| Crystal | Space group | Functional | r2SCAN-calculated gap in the absence of spin-orbit effects [eV] |
|---|---|---|---|
| sodium bismuth yttrium selenide (Na2BiYSe4) | P2/m | ML-r2SCAN meta-GGA | 2.08 |